Surrogate-model predictions

Formula	Space group	Case	Method	Result
α-Al2O3	#167	complex formed by an O vacancy and Nb substituting for Al	ML-estimated hybrid DFT (HSE06)	binding energy (energy cost of separating the pair) for n-type limit, E_F = E_c 2.48 eV
bixbyite O3Sc2	-	complex formed by vanadium at an interstitial site and Ga substituting for Sc	estimated hybrid DFT (HSE06)	binding energy (energy cost of separating the pair) for neutral pair from neutral constituents 0.85 eV